formula & space group & system & method & remark & E$_c$ − ε(0/+) [eV] \\
\hline
tetragonal ordered AgIn$_{0.5}$Al$_{0.5}$Te$_2$ & I$\bar{4}$ & In-site Sn & ML-r2SCAN+rVV10 with HSE06 band edges & further charges may be stable & 0.60 \\
rhombohedral RbNbS$_3$ & R3c & Rb antisite on the Nb site & ML-r2SCAN with HSE06 band edges & further charges may be stable & 1.03 \\
orthorhombic CaSc$_2$S$_4$ & Pnma & Ca-site Ni & ML-r2SCAN with HSE06 band edges & further charges may be stable & 2.14 \\
rhombohedral CsTmO$_2$ & R$\bar{3}$m & O interstitial & ML-r2SCAN with HSE06 band edges & further charges may be stable; 4f levels left out & 3.67 \\
monoclinic Ge$_3$O$_3$N$_2$ & Cm & O-site Cs & ML-r2SCAN with HSE06 band edges & further charges may be stable & 1.11 \\
triclinic TaCdSb$_2$O$_8$ & P$\bar{1}$ & Ta interstitial & ML-r2SCAN with HSE06 band edges & further charges may be stable & 0.43 \\
hexagonal Te$_2$Se & P6$_3$mc & Se-site I & ML-r2SCAN+rVV10 with HSE06 band edges & further charges may be stable & 0.00 \\
monoclinic Li$_3$BN$_2$ & P2$_1$/c & Li-site Co & ML-DFT-HSE06 & further charges may be stable & 2.00 \\
orthorhombic ordered Cd$_{0.5}$Zn$_{0.5}$Se & Pmn2$_1$ & Zn-site Cu & ML-DFT-HSE06 & further charges may be stable & 1.92 \\
trigonal ordered ZnTe$_{0.5}$Se$_{0.5}$ & P3m1 & Zn-site Pd & ML-DFT-HSE06 & further charges may be stable & 1.48 \\
orthorhombic ordered SrZnI$_{2.4}$Cl$_{1.6}$ & Fddd & vacant I site & ML-DD-RSH-CAM & further charges may be stable & 2.10 \\
Y3ScO6 & R-3 & Y vacancy & ML-r2SCAN with HSE06 band edges & further charges may be stable & 4.97 \\
orthorhombic Zn$_2$SiO$_4$ & Pnma & O-site C & ML-DFT-HSE06 & further charges may be stable & 2.79 \\
rhombohedral Gd$_6$TeO$_{12}$ & R$\bar{3}$ & vacant Te site & ML-r2SCAN with HSE06 band edges & further charges may be stable & 2.99 \\
hexagonal Sr$_3$SbN & P6$_3$/mmc & N-site Se & ML-DFT-HSE06 & further charges may be stable & 0.00 \\
tetragonal ErBi$_2$O$_4$Cl & P4/mmm & H at an interstitial site & ML-DFT-HSE06 & further charges may be stable; 4f levels left out & 0.00 \\